Estimates, from a fitted model

# ML-estimated dielectric constant; ML-estimated formation enthalpy [eV/atom]; ML-estimated bandgap [eV]
SmH3: 18.3, -0.61, 2.48
Ba3 Cl2 O1 S1: 11.9, -2.83, 3.96
Ca1 O7 Sr2 Zr2: 30.4, -3.59, 5.28
O7 Ti2: 14.8, -2.21, 3.05
Cu3 F3 Gd1 H6 O6: 7.9, -1.67, 3.29
H2 La2 O18 S4 Te1: 9.6, -1.98, 5.78
Ba0.1Ca1.9HoNbPr0.018O6.036: 28.3, -3.43, 3.99
Cs1 Nb2 Nd1 S7: 28.3, -1.45, 1.41
Ba2 O7 Sn2 Zn1: 14.3, -2.41, 3.66
Ca1 Gd6 O16 Si3: 14.1, -3.66, 6.32
I4 Mo1 O14 Rb2: 14.8, -0.92, 3.21
PbSn0.6Ti0.4O3: 690, -1.97, 3.26
Gd0.53Y0.47LaO3: 24.8, -3.81, 5.38
Ca0.89Fe0.11O: 12.9, -3.05, 3.62
Pnma EuTiNbO6: 36.4, -3.28, 3.38
In2 O9 Si3: 7.2, -2.68, 5.09
Mg0.93Fe0.07O (Fm-3m, cubic): 10.6, -2.98, 4.60
Ag1 Bi1 Cr1 Mo1 O8: 24.2, -1.52, 2.02
C1 Ge1: 10.1, 0.12, 2.58
TiO1.99Se0.01 (P42/mnm, tetragonal): 218, -3.26, 3.03
La0.32Ca0.68MnO3: 30.6, -2.71, 1.62
Ge2 Mg1 O11 S1 Sr3: 9.6, -2.65, 5.63
LiTaPbC2O6: 28.1, -1.86, 3.50
Cd0.97Au0.03I2: 9.5, -0.67, 3.27